Neural-network predictions for possibly hypothetical materials.

With ML-r2SCAN+rVV10, we obtain for C12H18AgN5O3Te (Pmn21) a m*_DOS (electrons) of 7.4 m0. With ML-r2SCAN, we obtain for Al4 Ga1 Rh5 (P4/mmm) a spectral reflectance R(λ) at 633 nm of 46.4 %.